These calculated values have been blurred a little, so none is exact.

With approximate r2SCAN meta-GGA, the upper bound on the migration barrier (in all three dimensions) for Mo migration by the interstitial mechanism in GeO2 (P3121, α-quartz, charge +2, unpaired electrons: 2) is 1.79 eV.
Entry for Pd migration by the interstitial mechanism in HfZrO4 (Pc, ordered ferroelectric, charge +2): approximate r2SCAN meta-GGA upper bound on the migration barrier (in all three dimensions) = 3.8 eV.
For vanadium migration by the interstitial mechanism in SnO (P4/nmm, tetragonal, charge +2, unpaired electrons: 3), the approximate r2SCAN meta-GGA upper bound on the migration barrier (in all three dimensions) is 1.48 eV.
Note on interstitial aluminum diffusion in zirconium silicate (#141, zircon-type, triply positive): upper bound on the migration barrier (in all three dimensions) with approximate r2SCAN meta-GGA is about 1.9 eV.
With exchange and correlation described by approximate r2SCAN meta-GGA, the upper bound on the migration barrier (within the (1 0 0) plane) for N migration by the vacancy mechanism in HfO2 (P21/c, monoclinic, on O's site, paired with a vacancy of O, charge -1) is about 3.53 eV.
Density functional theory with approximate r2SCAN meta-GGA puts the upper bound on the migration barrier (in all three dimensions) for interstitial hydrogen diffusion in molybdenum disulfide (#194, bulk 2H, singly positive) at about 0.9 eV.
The upper bound on the migration barrier (in all three dimensions) obtained with approximate r2SCAN meta-GGA for V_Ti-mediated Sc_Ti diffusion in titanium dioxide (#141, anatase, net charge -5) (remark: The guest and the vacancy have formal charges of one sign, so they may repel, and be kept together only by the definition) is 2.41 eV.
Evaluating the upper bound on the migration barrier (in all three dimensions) for interstitial beryllium diffusion in hafnium oxide (#14, monoclinic, doubly positive) with approximate r2SCAN meta-GGA gives 3.1 eV.
Note that the approximate r2SCAN meta-GGA upper bound on the migration barrier (in all three dimensions) for Cl migration by the interstitial mechanism in AlN (P63mc, wurtzite, charge -1) (remark: r2SCAN's barrier changed by +0.32 eV from the smaller supercell to the larger, so it may not be converged in the cell's size) is 2.0 eV.
For reference, the approximate r2SCAN meta-GGA upper bound on the migration barrier (in all three dimensions) for interstitial fluorine diffusion in silicon carbide (#186, 4H, singly negative) is 3.6 eV.
Checked the approximate r2SCAN meta-GGA upper bound on the migration barrier (in all three dimensions) for interstitial hydrogen diffusion in hafnium oxide (#14, monoclinic, singly negative) (remark: The r2SCAN search in the smaller supercell gave a path whose top lies 0.5 eV above this path's highest saddle in that same cell) and got 2.63 eV.
